These calculated values have been blurred a little, so none is exact

Crystal & Symmetry & System & Functional & Result \\
\hline
monoclinic hafnium oxide & P21/c & C_O–Si_Hf complex & approximate HSE06 hybrid DFT & binding energy (positive if they attract) (C_O(+2) + Si_Hf(0) → C_O–Si_Hf(+2)) 3.4 eV \\
sapphire (alumina) & - & Ca_Al–F_O complex & approximate HSE06 hybrid DFT & binding energy (positive if they attract) (Ca_Al(-1) + F_O(-1) → Ca_Al–F_O(-2)) 0.72 eV \\